Machine-learning estimates, not calculations

## ZrN [Fm-3m], B migration by the interstitial mechanism, rock-salt
ML-estimated r2SCAN meta-GGA results
migration barrier: 1.67 eV

## alpha-tin monoxide, pair made of a substitutional Be impurity at the Sn site and a substitutional Al impurity at the Sn site (Be$_{Sn}$–Al$_{Sn}$)
ML-HSE06 hybrid DFT results
binding energy E$_{b}$ for Al$_{Sn}^{-}$ + Be$_{Sn}^{0}$ → (Al$_{Sn}$–Be$_{Sn}$)$^{-}$ (energy cost of separating the pair): 0.24 eV

## SiC [P63mc], W migration by the interstitial mechanism, 4H, charge +1
estimated r2SCAN meta-GGA results
migration barrier: 2.3 eV

## cuprous oxide [Pn$\bar{3}$m], pair made of a substitutional Sr impurity at the Cu site and a substitutional Ag impurity at the Cu site (Sr$_{Cu}$–Ag$_{Cu}$)
ML-estimated HSE06 hybrid DFT results
remark: shallow levels aren't counted
transition level ε(+/−) measured from the VBM: 1.82 eV

## rhombohedral lanthanum aluminate, pair made of Li at an interstitial site and a La vacancy (Li$_{i}$–V$_{La}$)
ML-estimated HSE06 hybrid DFT results
binding energy E$_{b}$ for V$_{La}^{0}$ + Li$_{i}^{+}$ → (V$_{La}$–Li$_{i}$)$^{+}$ (energy cost of separating the pair): 1.58 eV

## α-alumina [R$\bar{3}$c], pair made of a substitutional Mg impurity at the Al site and a substitutional In impurity at the Al site (Mg$_{Al}$–In$_{Al}$)
ML-HSE06 hybrid DFT results
remark: shallow levels aren't counted
transition level ε(−/3−) measured from the VBM: 8.1 eV

## alpha-beryllium oxide, pair made of a substitutional Li impurity at the Be site and a substitutional Ga impurity at the Be site (Li$_{Be}$–Ga$_{Be}$)
estimated HSE06 hybrid DFT results
remark: shallow levels aren't counted
transition level ε(+/0) measured from the VBM: 0.34 eV

## zinc blende Si$_{0.5}$Ge$_{0.5}$, pair made of a substitutional F impurity at the Ge site and a substitutional Au impurity at the Ge site (F$_{Ge}$–Au$_{Ge}$), ordered alloy
ML-HSE06 hybrid DFT results
remark: shallow levels aren't counted
transition level ε(−/2−) measured from the VBM: 1.03 eV

## IGZO [P2/m], pair made of Be at an interstitial site and a substitutional W impurity at the In site (Be$_{i}$–W$_{In}$), ordered alloy
ML-HSE06 hybrid DFT results
remark: shallow levels aren't counted
transition level ε(3+/2+) measured down from the CBM: 0.19 eV

## cubic BAs [F-43m], Ba on B's site next to interstitial O
ML-estimated HSE06 hybrid DFT results
binding energy E$_{b}$ for Ba$_{B}^{+}$ + O$_{i}^{0}$ → (Ba$_{B}$–O$_{i}$)$^{+}$ (energy cost of separating the pair): 0.85 eV

## SnO2 [P42/mnm], Br migration by the interstitial mechanism, rutile, charge +1
surrogate r2SCAN meta-GGA results
migration barrier: 0.52 eV

## ZrO2 [P21/c], Ni migration by the vacancy mechanism, monoclinic, on Zr's site, paired with a vacancy of Zr, charge +2
estimated r2SCAN meta-GGA results
migration barrier: 3.25 eV